Properties predicted by machine learning for materials that may not exist:

Q: What does ML-r2SCAN with HSE06 band edges give for H on S's site in Cu6Zn3As4S12 in R3 (remark: further charges may be stable)?
A: The charge-state transition level (0/1−) referenced to the VBM is 0.52 eV.

Q: What does ML-r2SCAN meta-GGA give for Ra$_2$PdO$_3$ in No. 71?
A: The r2SCAN-BTE orientationally averaged lattice thermal conductivity at 300 K in the isotopically pure limit is 3.7 W m⁻¹ K⁻¹.

Q: What does ML-r2SCAN meta-GGA give for AuZr$_2$Pt$_2$ in No. 139?
A: The G is 55 GPa.

Task: estimate the ML-HSE06 hybrid DFT result for In2NbO5 in P2/c.
Answer: estimated electronic band gap 2.35 eV